ML estimates for possibly hypothetical materials.

ML-DFT-r2SCAN predicts that Mg$_3$Mo$_7$O$_{24}$ (R3, No. 146) (at a temperature of 300 K) has a volumetric heat capacity at constant volume of 1.81 MJ/(m³ K).

ML-DFT-r2SCAN predicts that CuGaSeS (I2$_1$2$_1$2$_1$, No. 24) (at a temperature of 300 K) has a volumetric heat capacity at constant volume of 1.90 MJ/(m³ K).

ML-DFT-r2SCAN gives Sr3Li6Ge5Se13S (Cm) (at 300 K) a volumetric heat capacity at constant volume of 1.54 MJ/(m³ K).

ML-r2SCAN+U gives Eu$_3$AmVCr$_3$I$_{12}$Br$_4$ (P$\bar{1}$, No. 2) (at a temperature of 300 K) a volumetric heat capacity at constant volume of 1.13 MJ/(m³ K).

ML-DFT-r2SCAN predicts that CdRh$_2$Se$_4$ (Fd$\bar{3}$m, No. 227) (at a temperature of 300 K) has a volumetric heat capacity at constant volume of 1.78 MJ/(m³ K).

ML-DFT-r2SCAN predicts that GaAlTeO$_6$ (P$\bar{3}$1c, No. 163) (at a temperature of 300 K) has a volumetric heat capacity at constant volume of 2.88 MJ/(m³ K).

ML-DFT-r2SCAN predicts that MgB$_2$S$_4$ (Imma, No. 74) (at a temperature of 300 K) has a volumetric heat capacity at constant volume of 1.87 MJ/(m³ K).

ML-r2SCAN+rVV10 gives Ba2GeTe2S2 (P21/m) (at 300 K) a volumetric heat capacity at constant volume of 1.23 MJ/(m³ K).

ML-DFT-r2SCAN predicts that BaPr$_2$BeO$_5$ (I4/mcm, No. 140) (at a temperature of 300 K) has a volumetric heat capacity at constant volume of 2.41 MJ/(m³ K).

ML-DFT-r2SCAN gives Ba3Te2O9 (P63/mmc) (at 300 K) a volumetric heat capacity at constant volume of 2.11 MJ/(m³ K).

ML-r2SCAN+rVV10 predicts that CdSnSbAs (Cc, No. 9) (at a temperature of 300 K) has a volumetric heat capacity at constant volume of 1.29 MJ/(m³ K).

ML-r2SCAN+U predicts that SrMn$_{14}$CuO$_{16}$ (Cmc2$_1$, No. 36) (at a temperature of 300 K) has a volumetric heat capacity at constant volume of 2.83 MJ/(m³ K).